Estimates, from a fitted model

compound | ML-estimated C_11 [GPa]
Si0.8Ge0.2Te2: 37
Ge3Co2 (P-4c2, tetragonal): 230
Na0.4Li0.6IO3: 69
Co0.06Pt0.94: 340
Pb0.92Ba0.08O1.968: 160
Ta4.25Nb0.75Ga3: 320
Ga2Be3Si3O12: 330
YV: 100
Co4CeSb12: 180
BaZrSe3: 100
Al0.94In0.06Sb: 80
MgBi2: 57
Na0.03Ba2.97Sn2: 45
Tc4Ru: 460
As0.9Cl0.1: 60
Al0.8Co6.27Ge0.05W0.88: 280
Ni0.9977Pd0.0023: 260
Sc0.84La0.16: 80
MnI: 37
ZrTe2O8: 260
Ni2Cs2SbCl11: 28
Fe2.925Sr0.0008Ca0.0802Mg0.069Al1.9Si3O12: 300
Co2O3 (cobaltic oxide): 390
Sr0.97Ca0.03 (Fm-3m, cubic): 17
In1.71Sb0.29S3 (R-3m, rhombohedral): 77
Sn2In2O7: 330
In3Nb: 170
PbFeO3: 230
F2: 6.3
In7K (R-3m, rhombohedral): 45
MgNb2Ge3O9: 150
Pt1.1Ir0.9: 460